InLaO3 (space group Pnma, #62), Sn-for-In substitution, in the growth limit that most favours this defect | ML-r²SCAN with HSE06 band edges (remark: further charges may be stable) | ΔHf (EF = E_VBM + Eg/2) -0.7 eV
ordered Mg0.5Hg0.5SnAs2 (space group I-4, #82), H interstitial, in the growth limit that most favours this defect | ML-r²SCAN+rVV10 with HSE06 band edges (remark: further charges may be stable) | ΔHf (EF = E_VBM + Eg/2) 1.1 eV